Formula & Symmetry & Theory & Enthalpy of formation [eV per atom] \\
\hline
V$_3$MnO$_8$ & C2, monoclinic & ML-r²SCAN & -2.43 \\
Bi$_7$Ir$_3$Mg & R$\bar{3}$c, rhombohedral & ML-r²SCAN & -0.06 \\
ZnRh$_4$Sc$_2$As$_3$ & P$\bar{4}$m2, tetragonal & ML-r²SCAN & -0.81 \\
Cr$_4$InCoS$_8$ & F$\bar{4}$3m, cubic & ML-r²SCAN & -0.93 \\
GaAlMo & Pnma, orthorhombic & ML-r²SCAN & -0.20 \\
ordered LaIn$_{0.5}$Ga$_{0.5}$ & P4/mmm, tetragonal & ML-r²SCAN & -0.62 \\
PtO$_3$H$_2$ & P2$_1$2$_1$2$_1$, orthorhombic & ML-r²SCAN & -0.81 \\
Zr$_{15}$Zn$_{17}$N$_{32}$ & P1, triclinic & ML-r²SCAN & -1.02 \\